Neural-network predictions for known or invented materials (not calculations).

When the (20-21) surface of Ba4Al2As2H6O15 (space group P-62m) (from the bulk band edges) is calculated with ML-DFT-HSE06, the ionization potential is 6.8 eV.
We ran ML-DFT-HSE06 on the hexagonal NaSrP(21$\bar{3}$0) surface (space group P$\bar{6}$2m) (from the bulk band edges) and found that its ionization potential is 2.8 eV.
When the (111) facet of cubic magnesium orthostannate (Mg$_2$SnO$_4$) (space group Fd$\bar{3}$m) (from the bulk band edges) is calculated with ML-DFT-r2SCAN, the ionization potential is 5.1 eV.
We ran ML-r2SCAN+U+rVV10 on the (010) surface of In2UBr2Cl4 (space group C2/m) (from the bulk band edges) and found that its ionization potential is 6.0 eV.
When the monoclinic Ag$_2$SbO$_2$F$_4$(110) surface (space group C2/m) (from the bulk band edges) is calculated with ML-r2SCAN+rVV10, the ionization potential is 7.2 eV.
We ran ML-DFT-r2SCAN on the (100) surface of YOS (space group Cmce) (from the bulk band edges) and found that its ionization potential is 5.7 eV.
We ran ML-DFT-r2SCAN on the monoclinic NdEuCl$_6$O$_{24}$(010) surface (space group Cm) (from the bulk band edges) (remark: 4f levels left out) and found that its ionization potential is 8.8 eV.
We ran ML-r2SCAN+U on the trirutile nickel antimonate(100) surface (from the bulk band edges) and found that its ionization potential is 8.6 eV.
We ran ML-r2SCAN+U on the monoclinic Mn$_2$SnSiO$_6$(100) surface (space group P2$_1$/c) (from the bulk band edges) and found that its ionization potential is 5.6 eV.
We ran ML-r2SCAN+rVV10 on the rhombohedral Cu$_3$Ga$_4$PS$_6$(0001) surface (space group R3) (from the bulk band edges) and found that its ionization potential is 5.2 eV.
When the (110) surface of ZnSb2 (space group P41212) (from the bulk band edges) is calculated with ML-DFT-HSE06, the ionization potential is 4.9 eV.
We ran ML-DFT-r2SCAN on the trigonal CdSb$_2$O$_6$(10$\bar{1}$1) surface (space group P$\bar{3}$1m) (from the bulk band edges) and found that its ionization potential is 8.3 eV.
When the (131) facet of orthorhombic strontium trisulfide (SrS$_3$) (space group Aea2) (from the bulk band edges) is calculated with ML-r2SCAN+rVV10, the ionization potential is 4.4 eV.
When the (101) surface of Ca2Sn2SbP3 (space group C2) (from the bulk band edges) is calculated with ML-DFT-HSE06, the ionization potential is 4.6 eV.
When the monoclinic BaSrTiTe$_4$(010) surface (space group P2$_1$/m) (from the bulk band edges) is calculated with ML-r2SCAN+rVV10, the ionization potential is 5.4 eV.
When the monoclinic Rb$_2$NaUTe$_4$(100) surface (space group P2/m) (from the bulk band edges) is calculated with ML-DFT-HSE06, the ionization potential is 3.8 eV.
When the orthorhombic BaV(BF$_4$)F$_6$(201) surface (space group Pnma) (from the bulk band edges) is calculated with ML-DFT-r2SCAN, the ionization potential is 10.1 eV.
When the rhombohedral PbSn$_4$(PO$_4$)$_6$(0001) surface (space group R$\bar{3}$) (from the bulk band edges) is calculated with ML-DFT-r2SCAN, the ionization potential is 8.0 eV.
When the triclinic GdSc$_3$O$_6$(111) surface (space group P$\bar{1}$) (from the bulk band edges) is calculated with ML-DFT-r2SCAN, the ionization potential is 6.4 eV.
We ran ML-DFT-r2SCAN on the orthorhombic Bi$_2$OSe$_2$(311) surface (space group Ama2) (from the bulk band edges) and found that its ionization potential is 5.2 eV.
We ran ML-r2SCAN+U on the trigonal MgZnMnF$_6$(3$\bar{1}$$\bar{2}$1) surface (space group P$\bar{3}$1c) (from the bulk band edges) and found that its ionization potential is 7.1 eV.
When the orthorhombic CdSc$_2$O$_4$(001) surface (space group Pnma) (from the bulk band edges) is calculated with ML-DFT-HSE06, the ionization potential is 7.1 eV.
When the (010) surface of HgBa2Te3 (space group Cc) (from the bulk band edges) is calculated with ML-DFT-HSE06, the ionization potential is 4.9 eV.
We ran ML-DFT-r2SCAN on the hexagonal BaLuZn$_3$GaO$_7$(20$\bar{2}$1) surface (space group P6$_3$mc) (from the bulk band edges) and found that its ionization potential is 5.7 eV.
We ran ML-DFT-r2SCAN on the (133) facet of orthorhombic silver sulfate (Ag$_2$SO$_4$) (space group Fddd) (from the bulk band edges) and found that its ionization potential is 6.2 eV.
When the orthorhombic Sr$_3$Ga$_2$O$_6$(001) surface (space group Cmc2$_1$) (from the bulk band edges) is calculated with ML-DFT-HSE06, the ionization potential is 6.0 eV.
We ran ML-r2SCAN+rVV10 on the (10-1) surface of C34H28S2 (space group P-1) (from the bulk band edges) and found that its ionization potential is 4.7 eV.
When the monoclinic Ta$_2$Cd$_3$H$_2$O$_9$(102) surface (space group Pm) (from the bulk band edges) is calculated with ML-DFT-HSE06, the ionization potential is 7.5 eV.
When the (001) surface of Sr2MgSi2O7 (space group P-421m) (from the bulk band edges) is calculated with ML-DFT-HSE06, the ionization potential is 4.0 eV.
We ran ML-r2SCAN+rVV10 on the (001) surface of AgGa3P2Se2 (space group P-4m2) (from the bulk band edges) and found that its ionization potential is 4.7 eV.
We ran ML-DFT-r2SCAN on the (001) surface of Pr3VO7 (space group Cmcm) (from the bulk band edges) (remark: 4f levels left out) and found that its ionization potential is 5.6 eV.
When the (010) surface of InWN3 (space group Pnma) (from the bulk band edges) is calculated with ML-DFT-HSE06, the ionization potential is 6.2 eV.